{"formula": "Fd-3m CoAl2O4(100) on Cmcm ZrGe2(010)", "xc": "ML-r2SCAN+rVV10", "remark": "this method failed a lab check", "work of separation [J m⁻²]": 2.9}
{"formula": "Cmcm Hf3AlN(010) on Cmcm MgTi2O5(001)", "xc": "ML-r2SCAN+rVV10", "remark": "this method failed a lab check", "work of separation [J m⁻²]": 3.0}